Crystal, Space group, Theory, Electron-phonon resistivity at 300 K [μΩ cm]
Al5NiDy, C2/m, ML-DFT-r2SCAN, 15
Ga5CoSm, P4/mmm, ML-DFT-r2SCAN, 15